crystal	space group	case	method	work function [eV]
Nb5Ta2	I4/mmm	(103) surface	ML-r²SCAN	4.06
Li2IrH3	Immm	(001) surface	ML-r²SCAN	2.91
Cs₃CoH(111) surface	Pm3̄m	-	ML-r²SCAN	1.84
Ta₅Rh₃(112̄0) surface	P6₁22	-	ML-r²SCAN	4.15